Estimates for ideal, clean interfaces

crystal & theory & remark & work of separation per unit area [J/m^2] \\
\hline
Pbcn FeAl₃Si₂ (001) on P6̄m2 TaN (101̄0) & ML-estimated r²SCAN+rVV10 & - & 2.87 \\
Pnma Nb₂C (100) on Cmcm Nb₂B₃ (010) & ML-estimated r²SCAN+rVV10 & - & 4.63 \\
C2/m CuAl (001) on P3̄m1 BaMg₂Sb₂ (0001) & ML-estimated r²SCAN+rVV10 & this method failed a lab check: work of separation & 1.5 \\
Pbcn V2C(110) on I4/mmm VNi3(001) & ML-estimated r²SCAN+rVV10 & - & 4.98 \\
P3̄m1 TiTe₂ (0001) on R3̄m Ca₂PI (0001) & ML-estimated r²SCAN+rVV10 & this method failed a lab check: work of separation & 0.14 \\
Fm3̄m Pd (111) on F4̄3m InAs (110) & ML-estimated r²SCAN+rVV10 & this method failed a lab check: work of separation & 2.3 \\
P3̄m1 Co₂AlSi₂ (0001) on Fd3̄m Si (100) & ML-estimated r²SCAN+rVV10 & this method failed a lab check: work of separation & 2.24 \\
P6₃mc Ru₇B₃ (0001) on P6̄m2 ZrTe (101̄1) & ML-estimated r²SCAN+rVV10 & - & 3.85 \\
Ibam V₆Si₅ (110) on Cmcm TaB (010) & ML-estimated r²SCAN+rVV10 & - & 5.28 \\
Fm3̄m InTe (100) on F4̄3m BN (110) & ML-estimated r²SCAN+rVV10 & this method failed a lab check: work of separation & 0.29 \\
I4/m Ti₅Se₄ (110) on Fm3̄m Xe (100) & ML-estimated r²SCAN+rVV10 & this method failed a lab check: work of separation & 0.15 \\
Pnma CaTiO3(010) on I-4 ZnAl2Se4(001) & ML-estimated r²SCAN+rVV10 & - & 1.19 \\
Fm3̄m Pt (100) on P6₃/mmc Hf (101̄1) & ML-estimated r²SCAN+rVV10 & - & 6.75 \\
Pm-3m SrMg(110) on P41212 SiO2(100) & ML-estimated r²SCAN+rVV10 & this method failed a lab check: work of separation & 2.79 \\
Pm3̄m FeNi₃ (100) on Fm3̄m HfC (100) & ML-estimated r²SCAN+rVV10 & - & 3.04 \\
Pm3̄m Sc₃InN (110) on Fd3̄m LaPt₂ (110) & ML-estimated r²SCAN+rVV10 & - & 2.91 \\